Estimated by a model fitted to DFT

GeO2 (P42/mnm), -5 state of the In_Ge-V_Ge pair, rutile / ML-r2SCAN / migration energy 2.52 eV
zinc-blende ZnTe, Ga atom at an interstitial site, q = 0 / ML-HSE06 / migration energy 0.99 eV
rhombohedral LaAlO3, +2 state of Cr(i) / estimated r2SCAN / long-range migration barrier 1.6 eV
diamond, C-site As with an adjacent C vacancy [-1] / ML-r2SCAN / migration barrier 8.48 eV